# Values estimated by a neural network for known or invented materials

formula  symmetry  functional  result
P6/mmm MgB2(10-10)/Fm-3m PrN(100)  -  ML-r²SCAN+rVV10  interface dipole potential 1.91 eV
ordered YIn0.5Ga1.5  Pmm2, #25  ML-r²SCAN  imaginary dielectric function ε_2 (interband only) at 1 eV 15.2